Estimates, from a fitted model

# ML-estimated second-order elastic constant C11 [GPa]; ML-estimated volume per atom V₀ [Å³ per atom]; ML-estimated thermal expansion coefficient α [10⁻⁶/K]; ML-estimated bulk modulus K [GPa]
Cl$_2$GeI$_2$Rb$_2$, 31.2 37.6 33.8 13
CsZnCl$_3$ (space group Pm-3m), 45.1 27.3 29.6 28
Tl0.96Au0.04, 44.1 28.4 30.8 34
Al$_{23}$C$_6$, 217 14.39 10.4 110
Si$_{0.8}$Sb$_{0.2}$C, 406 11.70 3.0 190
Fe$_{0.2}$Ru$_{0.8}$, 458 13.35 8.1 280
Sr2Mo3F16, 52 16.31 17.4 22
SmDy$_2$Cd$_4$, 96 25.5 15.0 59
GdRu4Mg12, 114 19.56 15.3 70
La2V2TeO10, 134 14.19 8.8 90
Al$_{0.8}$Co$_{5.82}$Ir$_{0.5}$W$_{0.88}$, 329 11.73 10.1 230
BrTe, 21.8 33.5 31.6 16
Na2HfZrF10, 92 13.33 16.0 46
Cs$_2$Se, 23.6 44.1 34.9 14
Al0.298Fe2.682O4, 284 10.28 9.7 190
Ca2Ag7.37Al1.63, 101 20.1 19.0 73
MgBrF, 99 18.67 19.5 40
ErSePb2F5, 97 17.29 19.4 52
Sc$_{1.5}$Y$_{0.5}$O$_3$, 295 12.21 9.1 180
GeCo$_3$, 281 11.36 13.4 190
Ni$_{0.38}$Rh$_{0.62}$, 354 12.82 10.3 230
C$_{0.1216}$Ni$_{2.9184}$Al$_{0.88}$Nb$_{0.08}$, 251 11.33 12.2 180
Mn$_{0.6}$Au$_{0.4}$, 140 16.05 15.6 110
Zn$_{1.56}$Cu$_{0.44}$ (space group Pm-3m), 132 13.98 21.7 100